# Machine-learning estimates for possibly hypothetical materials (not first-principles results)

CdZnSe2 (P3m1), Ga on Cd's site, in the growth that favours it most | ML-r²SCAN+rVV10 with HSE06 band edges (remark: further charges may be stable) | E_form (E_F at midgap) -0.3 eV
BeLi2Se4Si (Pc), beryllium on the silicon site (Be_Si), in the growth limit that most favours this defect | ML-r²SCAN with HSE06 band edges (remark: further charges may be stable) | E_form (E_F at midgap) 0.5 eV
SnGe7Te8 (R3m), interstitial B | an ML model of the study of a defect (r²SCAN+rVV10, against HSE06's band edges) (remark: further charges may be stable) | defect formation energy for a midgap Fermi level, minimized over the allowed atomic chemical potentials 2.9 eV
SrWO4 (P4/nbm), N on O's site, in the growth that favours it most | ML-r²SCAN with HSE06 band edges (remark: further charges may be stable) | E_form (E_F at midgap) 2.2 eV